Estimated by a model fitted to DFT

orthorhombic YF3 in #62, migration of the gallium interstitial, charge state +3 by surrogate DFT-r2SCAN => migration barrier 1.66 eV
β-Ga2O3, N_O–C_O pair by surrogate DFT-HSE06 => pair binding energy (positive means attraction) for neutral pair from neutral constituents 1.56 eV